Approximate values from a learned model for real and hypothetical materials (not simulated directly).

ML-r2SCAN+rVV10 run on Al31Fe50Te19 glass (remark: a learned potential made the glass) finished: average coordination number Z = 9.9
ML-DFT-r2SCAN run on glassy B8Fe85W7 (remark: a learned potential made the glass) finished: average coordination number Z = 12.5
ML-DFT-r2SCAN run on amorphous Co65B24Ta11 (remark: a learned potential made the glass) finished: average coordination number Z = 12.0
ML-r2SCAN+rVV10 run on Ag19Ga18Ge9Te54 glass (remark: a learned potential made the glass) finished: average coordination number Z = 3.9
ML-DFT-r2SCAN run on Co9N21Zr70 glass (remark: a learned potential made the glass) finished: average coordination number Z = 11.2
ML-r2SCAN+rVV10 run on As20Ge11S69 glass (remark: a learned potential made the glass) finished: average coordination number Z = 2.4
ML-DFT-r2SCAN run on glassy B5Fe85Sc10 (remark: a learned potential made the glass) finished: average coordination number Z = 12.4
ML-r2SCAN+rVV10 run on S35Se65 glass (remark: a learned potential made the glass) finished: average coordination number Z = 2.1